LaScO3 in Pnma, orthorhombic, neutral oxygen vacancy defect (Vac_O), O-rich; ML-DFT (r2SCAN); formation energy 7.00 eV
BaO(110)–Cu3Au(111) interface; ML-r2SCAN+rVV10 (remark: this method failed a lab check); interfacial cleavage energy 1.06 J/m^2
PdSe2(001) [Pbca] on top of CsH(100) [Fm-3m]; ML-r2SCAN+rVV10 with HSE06 band edges; VBO (PdSe2 − CsH) -0.02 eV
Sc2NbCo12As9 in P-6m2, hexagonal, (11-22) facet; an ML model of the study of adsorption in HSE06 (starting from r2SCAN's structures); E_ads of H2O (HSE06) -0.94 eV
Pb3GeO5 in P21, monoclinic, native oxygen interstitial (O_i); ML-r2SCAN with HSE06 band edges (remark: further charges may be stable); (+/0) level relative to the valence band maximum 0.68 eV
Sc4Ru5Ga in P4/mmm; ML-DFT (r2SCAN); room-temperature resistivity 12.6 micro-ohm cm
SrZrO3/BiY0.5Al0.5O3, (001) orientation, at the in-plane lattice constant of NdScO3; an ML model of a dielectric-dependent hybrid+SOC (remark: this method failed a lab check); CBO (BiAl0.5Y0.5O3 − SrZrO3) -1.39 eV
ordered MgTe0.6Se0.4 in I-4m2, tetragonal, temperature: 300 K; ML-DFT (r2SCAN); isotopically pure κph 10.2 W/m·K
orthorhombic NdCrO3; ML-r2SCAN+U; incompressibility 196 GPa
GaN channel with an a-Si0.9Er0.1O1.42N0.35 dielectric; ML-r2SCAN with hybrid band edges (remark: a learned potential made the glass; this method failed a lab check; 4f levels left out); CBO (Si0.9Er0.1O1.42N0.35 − GaN) 3.37 eV
LaCu2 on CdSe(000-1); ML-r2SCAN with HSE06 band edges (remark: this method failed a lab check); n-type Schottky barrier height -0.25 eV
Np9AlFeSe15S2 in P-1, triclinic; ML-DFT (r2SCAN) (remark: without LO-TO splitting); highest-frequency Γ mode without LO–TO splitting 320 cm⁻¹
V6Fe5Ru in Immm, orthorhombic, (001) facet; ML-DFT (r2SCAN); work function φ 4.36 eV
(W,Yb)Ox-inserted amorphous SiO2/HfO2 (inserted cations: 75% W, 25% Yb); ML-DFT (r2SCAN) (remark: a learned potential made the glass; this method failed a lab check; the HfO2 is largely crystalline); Vth shift -0.144 V
TaWO5 in P-1; ML-r2SCAN+U, with HSE06's ε∞; total (electronic + ionic) dielectric constant 35.9
YSc3MnS7 in Cm, monoclinic, (010) facet, from the bulk band edges; ML-r2SCAN+rVV10; E_vac − E_VBM 5.54 eV
RbNaScNbO5 in P4/nmm, tetragonal; ML-DFT (r2SCAN); CBM effective mass 0.92 mₑ
Y5ScN6 in C2/m, C on N's site, in the growth that favours it most; ML-r2SCAN with HSE06 band edges (remark: further charges may be stable); midgap formation energy 1.11 eV
Ta3NbReB4C2 in Immm, orthorhombic; ML-DFT (r2SCAN); formation enthalpy -0.69 eV atom⁻¹
HfRuIrGa in F-43m, cubic; ML-DFT (r2SCAN); bare plasma frequency ωpl 1.12 eV
W in Pm-3n, dilute Si solute; ML-DFT (r2SCAN); solution energy referenced to the solute's elemental chemical potential 0.19 eV
a-Se76As20Ga4; ML-r2SCAN with HSE06's shift (remark: a learned potential made the glass; this method failed a lab check); predicted optical gap E_opt from Tauc extrapolation 1.48 eV
Li4ReI6 in C2/c, monoclinic; ML-DFT (r2SCAN); mh* 3.09 mₑ
4H-SiC channel with an a-Hf0.7B0.3O1.59N0.18 dielectric; ML-r2SCAN with hybrid band edges (remark: a learned potential made the glass; this method failed a lab check); CBO (Hf0.7B0.3O1.59N0.18 − 4H-SiC) 1.00 eV
RhGaAl6 in Amm2, orthorhombic; ML-DFT (r2SCAN); bare plasma frequency ωpl 5.35 eV
In0.4375Al0.375Ga0.1875As/Ga0.9375In0.0625P, (001) orientation, at the in-plane lattice constant of AlAs0.3125P0.6875; ML-HSE06+SOC (remark: this method failed a lab check); VBO (In0.4375Al0.375Ga0.1875As − In0.0625Ga0.9375P) 0.49 eV
TlYP2S6 in Fdd2, orthorhombic; ML-r2SCAN+rVV10; mh* 2.45 mₑ
MgAl2SnSb4 in I-42m, tetragonal, temperature: 300 K; ML-r2SCAN+rVV10; isotopically pure κph 15.1 W/m·K
Cs5FeO4 in P21/c, monoclinic, iron vacancy migration, ion charge: 2, path: the easiest; ML-r2SCAN+U on a learned potential's paths; diffusion barrier 1.49 eV
ZrTa electrode on a-ZrO2; ML-DFT (r2SCAN) (remark: a learned potential made the glass); work per unit area to separate the interface without relaxation 3.98 J/m^2
AuSe6Br2 in P-1; ML-r2SCAN+rVV10; bare plasma frequency ωpl 1.34 eV
Cu3MoO6 in P21/c, monoclinic, (100) facet; ML-r2SCAN+rVV10; E_vac − E_VBM 6.47 eV